{"formula": "Fm-3m YSe(100) on P21/c As2Se3(010), fit 2", "xc": "ML-r2SCAN+rVV10 with HSE06 band edges", "remark": "this method failed a lab check", "electron barrier height [eV]": 0.86}